Surrogate-model predictions

Pm-3m NbRh3(100) on Pca21 CoAsS(010) by ML-estimated r2SCAN+rVV10 (remark: this method failed a lab check: work of separation) → work of separation per unit area 3.2 J m⁻²
cubic ErMg(110) on top of cubic HfB12(110) by ML-estimated r2SCAN+rVV10 → work of separation per unit area 4.4 J m⁻²